Predictions of a model fitted to DFT for real and hypothetical materials

[ML-r2SCAN+U and HSE06] Zn9Ge8Ta2O30 (R-3): electronic permittivity = 3.9